Estimated by a model fitted to DFT

{"compound": "cassiterite (SnO2)", "system": "nearest-neighbor pair of C at a Sn site and Be at a Sn site", "method": "estimated HSE06", "remark": "shallow levels aren't counted", "0/-1 level, VBM-referenced [eV]": 1.42}
{"compound": "zinc-blende GaAs", "space_group": "F-43m", "system": "nearest-neighbour pair of Si substituting for As and the Mo-on-Ga substitution", "method": "ML-HSE06", "remark": "shallow levels aren't counted", "energy of the 0/-1 transition above the valence band top [eV]": 1.14}
{"compound": "HfZrO4", "space_group": "Pc", "system": "nearest-neighbor pair of silicon at a hafnium site and a boron atom occupying a hafnium site, an ordered alloy", "method": "ML-HSE06", "remark": "shallow levels aren't counted", "position of the +2/+1 level above the VBM [eV]": 0.7}
{"compound": "CaF2", "space_group": "Fm-3m", "system": "Li at an interstitial site in the first coordination shell of the Mg_Ca substitutional defect", "method": "surrogate HSE06", "remark": "shallow levels aren't counted", "transition level above valence band (0/-1) [eV]": 9.15}
{"compound": "bixbyite Y2O3", "system": "Na on the Y sublattice with one Be atom in place of a host Y atom as its nearest neighbour", "method": "ML-estimated HSE06", "remark": "shallow levels aren't counted", "transition level above valence band (0/-1) [eV]": 1.26}
{"compound": "zinc-blende InP", "system": "first-neighbour pair formed by B at a site normally held by In and the C interstitial", "method": "ML-estimated HSE06", "remark": "shallow levels aren't counted", "+2/+1 charge-state transition energy above the VBM [eV]": 0.65}
{"compound": "germanium", "system": "nearest-neighbour configuration of an interstitial H atom and interstitial Mn", "method": "ML-estimated HSE06", "remark": "shallow levels aren't counted", "ε(+1/0) − E_V [eV]": 0.28}
{"compound": "4H-SiC", "space_group": "P63mc", "system": "complex of Al occupying one Si site and Cl at a site normally held by Si at nearest-neighbour separation", "method": "ML-estimated HSE06", "remark": "shallow levels aren't counted", "position of the +1/0 level above the VBM [eV]": 1.66}